According to ML-r2SCAN+U, the (10-1) surface of Zn2NiO3 [C2/m] has an estimated surface band gap of 1.90 eV.